Surrogate-model predictions

ML-predicted r2SCAN+rVV10 gives YbPd(110) on CdO(100) (remark: this method failed a lab check: work of separation) an interface separation energy of 2 J/m².
ML-predicted r2SCAN+rVV10 gives CsF(100) on HoN(100) an interface separation energy of 0.5 J/m².
ML-predicted r2SCAN+rVV10 predicts that LaCu2(0001) on CaCO3(0001) (remark: this method failed a lab check: work of separation) has an interface separation energy of 0.8 J/m².
ML-predicted r2SCAN+rVV10 gives Ir(111) on CdTe(110) (remark: this method failed a lab check: work of separation) an interface separation energy of 1.5 J/m².
ML-predicted r2SCAN+rVV10 predicts that Ag3Sn(001) on Pd16S7(110) has an interface separation energy of 2.3 J/m².
ML-predicted r2SCAN+rVV10 gives BaNbO3(100) on TiRe(110) an interface separation energy of 2.7 J/m².
ML-predicted r2SCAN+rVV10 predicts that VTc(110) on trigonal SiO2(10-10) (remark: this method failed a lab check: work of separation) has an interface separation energy of 3.2 J/m².
ML-predicted r2SCAN+rVV10 predicts that SrMg2N2(10-11) on Ca2Ta2O7(110) has an interface separation energy of 1.2 J/m².